Machine-learning estimates, not calculations

Within ML-estimated HSE06 hybrid DFT, the bromine–phosphorus complex (Br_{O}–P_{O}) in ferroelectric orthorhombic hafnium oxide is found to have a binding energy E_b for E_F = E_v + E_g/2 (positive = bound) of 0.52 eV. The vacancy–copper complex (V_{C}–Cu_{i}) in 4H-silicon carbide (space group P6_3mc) was studied in estimated HSE06 hybrid DFT, where its binding energy E_b for V_{C}[+] + Cu_{i}[+] ⇌ (V_{C}-Cu_{i})[2+] (positive = bound) equals 1.25 eV. Within ML-HSE06 hybrid DFT, the iron–silicon complex (Fe_{Ga}–Si_{Ga}) in monoclinic gallium oxide is found to have a binding energy E_b for Fe_{Ga}[−] + Si_{Ga}[+] ⇌ (Fe_{Ga}-Si_{Ga})[0] (positive = bound) of 0.47 eV. The complex formed by a substitutional tin atom and a vanadium interstitial in diamond cubic silicon was studied in estimated HSE06 hybrid DFT, where its binding energy E_b for Sn_{Si}[0] + vanadium_{i}[+] ⇌ (Sn_{Si}-vanadium_{i})[+] (positive = bound) equals 0.17 eV. Within estimated HSE06 hybrid DFT, the carbon–iron complex (C_{N}–Fe_{i}) in β-silicon nitride is found to have a binding energy E_b for C_{N}[−] + Fe_{i}[+] ⇌ (C_{N}-Fe_{i})[0] (positive = bound) of 1.4 eV. The phosphorus–zirconium complex (P_{Al}–Zr_{Al}) in alpha-alumina (space group R-3c) was studied in ML-predicted HSE06 hybrid DFT, where its binding energy E_b for P_{Al}[2−] + Zr_{Al}[+] ⇌ (P_{Al}-Zr_{Al})[−] (positive = bound) equals 2.36 eV. Within surrogate HSE06 hybrid DFT, the rhenium–silicon complex (Re_{Al}–Si_{Al}) in wurtzite aluminum nitride is found to have a binding energy E_b for Re_{Al}[0] + Si_{Al}[+] ⇌ (Re_{Al}-Si_{Al})[+] (positive = bound) of 0.15 eV. Within ML-HSE06 hybrid DFT, the lithium–sulfur complex (Li_{Zr}–S_{O}) in zircon-type ZrSiO4 is found to have a binding energy E_b for Li_{Zr}[−] + S_{O}[2+] ⇌ (Li_{Zr}-S_{O})[+] (positive = bound) of 4.44 eV. Within estimated HSE06 hybrid DFT, B on Ga's site next to Nb on Ga's site in zinc-blende GaAs (space group F-43m) is found to have a binding energy E_b for B_{Ga}[0] + Nb_{Ga}[+] ⇌ (B_{Ga}-Nb_{Ga})[+] (positive = bound) of 0.03 eV. Within ML-predicted HSE06 hybrid DFT, P on C's site next to interstitial N in C (space group Fd-3m) is found to have a binding energy E_b for E_F = E_v + E_g/2 (positive = bound) of 1.16 eV. Ba on Zr's site next to Ge on Zr's site in monoclinic ZrO2 (space group P21/c) was studied in ML-estimated HSE06 hybrid DFT, where its binding energy E_b for n-type limit, E_F = E_c (positive = bound) equals -0.27 eV. Within surrogate HSE06 hybrid DFT, the molybdenum–tin complex (Mo_{B}–Sn_{B}) in c-boron nitride is found to have a binding energy E_b for Mo_{B}[+] + Sn_{B}[+] ⇌ (Mo_{B}-Sn_{B})[2+] (positive = bound) of -0.51 eV.